{"compound": "Ir", "space_group": "Fm-3m, No. 225", "system": "isolated Ti solute atom", "method": "ML-r2SCAN", "solution energy relative to the elemental solute [eV]": -2.86}
{"compound": "Hf3Sr2O8", "space_group": "C2/m, No. 12", "method": "ML-r2SCAN", "hole effective mass [m₀]": 3.3}
{"compound": "Sb2TeS2", "space_group": "Pnma, No. 62", "system": "(001) surface plane", "method": "ML-r²SCAN+D4", "ionisation energy [eV]": 5.27}
{"compound": "ThGa2", "space_group": "Cmmm", "method": "ML-r²SCAN+rVV10", "shear elastic modulus [GPa]": 65}
{"compound": "Re4ScSi2", "space_group": "P42/mnm, No. 136", "system": "(301) surface plane", "method": "ML-r2SCAN", "surface formation energy [J/m2]": 2.49}
{"compound": "FeZr3V6O24", "space_group": "R3, No. 146", "method": "ML-HSE06", "predicted electronic band gap [eV]": 1.92}
{"compound": "amorphous Al37Si35Ga19Fe9 oxide", "method": "ML-r²SCAN+rVV10", "remark": "a learned potential made the glass", "density (d) [g cm⁻³]": 3.21}
{"compound": "Al2SiTe", "space_group": "I-42d, No. 122", "system": "H incorporated on the Te sublattice (H_Te), in the growth that favours it most", "method": "ML-r²SCAN+rVV10 with HSE06 band edges", "remark": "further charges may be stable", "formation energy for EF in the middle of the band gap [eV]": 2.01}
{"compound": "Cr2PdCu", "space_group": "P63/mmc", "system": "Pd migration by the vacancy mechanism, path: the easiest", "method": "ML-r²SCAN on a learned potential's paths", "barrier height for migration [eV]": 1.16}
{"compound": "TcNi4Mg14CuO20", "space_group": "P21/m, No. 11", "method": "ML-r²SCAN+U", "predicted electronic band gap [eV]": 0.36}
{"compound": "Cu2Mg15Ca2", "space_group": "R-3m, No. 166", "method": "ML-r2SCAN", "predicted electronic band gap [eV]": 0.00}
{"compound": "Cu4F", "space_group": "Fdd2", "system": "(150) surface", "method": "ML-r2SCAN", "surface formation energy [J/m2]": 0.89}
{"compound": "PbSi3C4", "space_group": "P-3c1, No. 165", "method": "ML-r2SCAN", "predicted electronic band gap [eV]": 1.07}
{"compound": "Nb(110) on ZrSi(111) (FeB structure)", "method": "ML-r²SCAN+rVV10", "remark": "this method failed a lab check", "interfacial cleavage energy [J/m2]": 3.75}
{"compound": "a-Si0.94Al0.06O0.47N", "method": "ML-r²SCAN+rVV10", "remark": "a learned potential made the glass", "density (d) [g cm⁻³]": 2.90}
{"compound": "Pm-3m YB6(110) on P63mc InN(11-20), fit 2", "method": "ML-r²SCAN+rVV10 with HSE06 band edges", "remark": "this method failed a lab check", "Schottky barrier to the conduction band [eV]": -0.79}
{"compound": "Tl3AsS4", "space_group": "Pmn21", "system": "Tl vacancy", "method": "ML-r²SCAN with HSE06 band edges", "remark": "further charges may be stable", "charge-state transition level (1-/0) referenced to the VBM [eV]": 0.29}
{"compound": "NdPt2(100) [Fd-3m] on top of Gd3Ga5O12(110) [Ia-3d]", "method": "ML-r²SCAN+rVV10", "remark": "this method failed a lab check", "work of separation (WoS) [J/m2]": 2.99}
{"compound": "SbAs3Ir6Pt2", "space_group": "P312", "method": "ML-r2SCAN", "shear elastic modulus [GPa]": 67}
{"compound": "Ti6C4Sb3", "space_group": "P-6m2, No. 187", "system": "(30-31) surface plane", "method": "ML-r2SCAN", "WF [eV]": 4.08}
{"compound": "Tl2Be2RbKBr4Cl4", "space_group": "P1, No. 1", "method": "ML-r²SCAN+rVV10", "electron effective mass m* [m₀]": 1.06}
{"compound": "Bi2MgBa2", "space_group": "Cmc21, No. 36", "system": "In incorporated on the Mg sublattice (In_Mg)", "method": "ML-r²SCAN+rVV10 with HSE06 band edges", "remark": "further charges may be stable", "charge-state transition level (0/1+) referenced to the VBM [eV]": 0.88}
{"compound": "a-Ge26P17Te57", "method": "ML-r²SCAN+rVV10", "remark": "a learned potential made the glass", "formation energy E_f [eV atom⁻¹]": 0.11}
{"compound": "Ir3Mn5Pu2O20", "space_group": "Cmmm, No. 65", "method": "ML-r²SCAN+U", "bulk modulus B [GPa]": 213}
{"compound": "TaAgO3", "space_group": "P-1, No. 2", "system": "(10-1) surface plane", "method": "ML-r2SCAN", "ionisation energy [eV]": 6.09}
{"compound": "TiNi deposited on Ge(001)", "method": "ML-r²SCAN with HSE06 band edges", "remark": "this method failed a lab check", "Schottky barrier to the conduction band [eV]": 0.43}
{"compound": "amorphous Sb12Ge15Te73", "method": "an ML model of a learned potential", "mass per unit volume [g cm⁻³]": 5.66}
{"compound": "amorphous La20Zr80", "method": "ML-r²SCAN+rVV10", "remark": "a learned potential made the glass", "elastic modulus [GPa]": 49.1}
{"compound": "P-31c Ti6O(0001) on Fm-3m Ir2P(110)", "method": "ML-r²SCAN+rVV10", "remark": "this method failed a lab check", "work of separation (WoS) [J/m2]": 5.64}
{"compound": "Mg(10-10)/1L GeS", "method": "ML-r²SCAN+rVV10", "work of separation without relaxation [J/m2]": 0.78}
{"compound": "Ag2GeSeS2", "space_group": "Cmc21", "method": "ML-r²SCAN+rVV10", "total (electronic + ionic) dielectric constant": 10.8}
{"compound": "La2Hf4O11", "space_group": "P31c", "method": "ML-r2SCAN", "E_form [eV atom⁻¹]": -3.78}